K2SnSe3 (space group P-1), (010) surface
functional: an ML model of the study of adsorption in HSE06+D4 (starting from r2SCAN+rVV10's structures)
adsorption energy of S by HSE06+D4: 0.5 eV

TiSn₁₅O₃₂(001) (space group Fmmm)
functional: ML-RPBE
adsorption energy of N by RPBE: 2.4 eV

PCu(112) (space group P4/mmm)
functional: an ML model of the study of adsorption in HSE06+D4 (starting from r2SCAN's structures)
adsorption energy of OH by HSE06+D4: -0.2 eV

ScSi₄C₄N(010) (space group Pmn2₁)
functional: an ML model of the study of adsorption in HSE06+D4 (starting from r2SCAN's structures)
adsorption energy of H by HSE06+D4: -0.7 eV

MnCu₃Ge₆Pt₂₁(001) (space group I4/mmm)
functional: ML-RPBE
adsorption energy of H by RPBE: -0.3 eV

MgAlCrS4 (space group P21/m), (001) surface
functional: an ML model of the study of adsorption in HSE06 (starting from r2SCAN's structures)
adsorption energy of CO by HSE06: -0.5 eV

Ag7Pt11In2 (space group P-3m1), (10-12) surface
functional: an ML model of the study of adsorption in HSE06+D4 (starting from r2SCAN's structures)
adsorption energy of O by HSE06+D4: 1.2 eV

Cu₂IrO₅(100) (space group C2/c)
functional: ML-r2SCAN
adsorption energy of NH3 by r2SCAN: -1.4 eV

ZnNiGe(210) (space group Pnma)
functional: ML-RPBE
adsorption energy of OOH by RPBE: 3.5 eV

BeZn₂Se₃(010) (space group Cc)
functional: ML-r2SCAN
adsorption energy of O by r2SCAN: 1.3 eV

CoFe6Ge5 (space group Cmmm), (010) surface
functional: an ML model of the study of adsorption in HSE06 (starting from r2SCAN's structures)
adsorption energy of CO by HSE06: -1.5 eV

SmO₂Au₂(103) (space group I4/mmm)
functional: ML-RPBE
adsorption energy of O by RPBE: 2.0 eV